Surrogate-model predictions

formula & theory & remark & W_sep [J m-2] \\
\hline
Pnma Pt2Ge3(100) on P63/mmc MnBi(10-10) & ML-predicted r2SCAN+rVV10 & - & 1.89 \\
NiAl (110) bonded to fluorite-type SrF2 (111) & ML-predicted r2SCAN+rVV10 & this method failed a lab check: a work of adhesion's change between two substrates & 0.52 \\
Fm-3m CaF2(111) on R-3m Ba2PCl(0001) & ML-predicted r2SCAN+rVV10 & - & 0.37 \\
Cu (001) bonded to CuAl2-type Ni2B (112) & ML-predicted r2SCAN+rVV10 & this method has passed no lab check, and failed one on pairs that react & 3.72 \\
CaF2 (111)/Ca3SiO (110) & ML-predicted r2SCAN+rVV10 & - & 0.64 \\
C2/m Ni3Sn4(001) on I-43m Ca4Al6O13(100) & ML-predicted r2SCAN+rVV10 & this method failed a lab check: work of separation & 0.58 \\
Os (0001) bonded to monoclinic tungsten trioxide-type WO3 (−101) & ML-predicted r2SCAN+rVV10 & this method failed a lab check: a work of adhesion's change between two substrates & 0.92 \\
ZrIr3 (110)/YGe3 (021) & ML-predicted r2SCAN+rVV10 & - & 4.06 \\